Rough figures, taken from calculations and perturbed at random

formula; symmetry; system; functional; remark; result
cubic Y2O3; Ia-3; Si on Y's site next to Si on Y's site; approximate HSE06 hybrid DFT; -; (3+/2+) triple donor level below the conduction band 4.91 eV
4H-silicon carbide; -; V_Si-B_Si associate; approximate HSE06 hybrid DFT; B_Si–v_Si can rearrange into a lower defect; (2-/3-) triple acceptor level above the valence band 2.58 eV
sinoite (disilicon dinitride oxide); -; V_O-N_O associate; approximate HSE06 hybrid DFT; -; binding energy E_b (E_F at midgap, positive if bound) 0.05 eV
alumina; #167; Cl_i diffusion, corundum, charge state -1; approximate HSE06 hybrid DFT; "In r2SCAN a form with the displaced host atom further from the guest, or the host further rearranged, lies up to 0.2 eV below the lowest compact form; The r2SCAN search in 270 sites also met a path whose top is at only about 0.8 eV"; three-dimensional migration energy 1.01 eV
beta-Ga2O3; C2/m; Mg on Ga's site next to a vacancy of Ga; approximate HSE06 hybrid DFT; "Mg_Ga–v_Ga(-1) has rearranged away from the named sites; Mg_Ga–v_Ga can rearrange into a lower defect"; (-/2-) double acceptor level above the valence band 1.76 eV
monoclinic HfO2; P21/c; Ba on Hf's site next to N on O's site; approximate HSE06 hybrid DFT; -; binding energy E_b (Ba_Hf[2-] + N_O[+] → (Ba_Hf–N_O)[-], positive if bound) 1.98 eV
wurtzite GaN; P63mc; Mn on Ga's site next to interstitial Ga; approximate HSE06 hybrid DFT; Mn_Ga–Ga_i(+2) has rearranged away from the named sites; binding energy E_b (Mn_Ga[-] + Ga_i[3+] → (Mn_Ga–Ga_i)[2+], positive if bound) 3.77 eV
baddeleyite (zirconia); -; Nb_Zr-Cl_O associate; approximate HSE06 hybrid DFT; -; (-/2-) double acceptor level above the valence band 5.46 eV
zinc-blende AlAs; F-43m; O on As's site; approximate HSE06 hybrid DFT; -; (0/-) acceptor level above the valence band 1.99 eV
hafnium silicate; #141; H_i-La_Hf associate; approximate HSE06 hybrid DFT; -; (2+/+) double donor level above the valence band 0 eV
A-lanthanum oxide; -; Si_La-Al_La associate; approximate HSE06 hybrid DFT; -; binding energy E_b (neutral defects, positive if bound) 0.21 eV
HZO; #7; Ti_Hf-C_O associate, ordered alloy; approximate HSE06 hybrid DFT; -; binding energy E_b (neutral defects, positive if bound) 0.83 eV
LaAlO3; R-3c; Co migration by the interstitial mechanism, rhombohedral, charge 0, unpaired electrons: 1; approximate r2SCAN meta-GGA; -; three-dimensional migration energy 1 eV
gallium arsenide; -; Si_As-C_As associate; approximate HSE06 hybrid DFT; -; binding energy E_b (E_F at midgap, positive if bound) -0.6 eV
aluminum nitride; -; V_Al-C_N associate; approximate HSE06 hybrid DFT; "C_N–v_Al(-4) may not be converged; C_N–v_Al can rearrange into a lower defect"; (3-/4-) transition level above the valence band 4.54 eV
indium oxide; #206; Ge_i diffusion, bixbyite, charge state +4; approximate HSE06 hybrid DFT; r2SCAN's barrier changed by -0.67 eV from the smaller supercell to the larger, so it may not be converged in the cell's size; three-dimensional migration energy 1.54 eV
quartz (silica); #154; S_O-P_Si associate; approximate HSE06 hybrid DFT; -; binding energy E_b (P_Si[+] + S_O[+] → (P_Si–S_O)[2+], positive if bound) -1.3 eV
magnesium oxide; -; Na_Mg-N_O associate; approximate HSE06 hybrid DFT; "N_O–Na_Mg(+4) may not be converged; N_O(+4) may not be converged"; binding energy E_b (N_O[4+] + Na_Mg[0] → (N_O–Na_Mg)[4+], positive if bound) 1.78 eV
cubic diamond (carbon); -; N_C-N_C associate; approximate HSE06 hybrid DFT; -; binding energy E_b (N_C[0] + N_C[0] → (N_C–N_C)[0], positive if bound) 3.76 eV
indium phosphide; -; Hf_i diffusion, charge state +2; approximate r2SCAN meta-GGA; -; three-dimensional migration energy 1.01 eV
germanium; -; H_i-C_Ge associate; approximate HSE06 hybrid DFT; -; (0/-) acceptor level above the valence band 0.37 eV